{"compound": "GaNaPaSe3", "space_group": "Cmcm", "method": "ML-r²SCAN+rVV10", "valence-band hole effective mass [m_e]": 16.2}
{"compound": "Rb2SrBr4", "space_group": "Pbam", "method": "ML-r²SCAN+rVV10", "valence-band hole effective mass [m_e]": 3.5}
{"compound": "CdS4Tm2", "space_group": "Pnma", "method": "ML-r2SCAN", "valence-band hole effective mass [m_e]": 0.95}
{"compound": "As7Be3Ge3NaTe", "space_group": "C2/m", "system": "carriers: both", "method": "ML-HSE06 with spin-orbit coupling where it matters, averaged at 300 K, over all directions", "avg. mh* at the HSE06 level [m_e]": 0.39}
{"compound": "RbIn2AlF6", "space_group": "P1", "method": "ML-r2SCAN", "valence-band hole effective mass [m_e]": 1.47}
{"compound": "ordered Rb6Ba0.5Ca0.5I8", "space_group": "P-1", "method": "ML-r²SCAN+rVV10", "valence-band hole effective mass [m_e]": 5.5}
{"compound": "Ca2BiH10C4O12", "space_group": "P-1", "method": "ML-r²SCAN+rVV10", "valence-band hole effective mass [m_e]": 8.3}
{"compound": "Co2MnU2(C2O4)6·4H2O", "space_group": "P-1", "method": "ML-r²SCAN+U", "valence-band hole effective mass [m_e]": 16.8}